Sc8CSn3Se4 (space group R-3m, no. 166)
functional: ML-r2SCAN
lightness in the CIE L*a*b* color space: 71

CoFeSi3 (space group Cmmm)
functional: ML-r2SCAN
lightness in the CIE L*a*b* color space: 70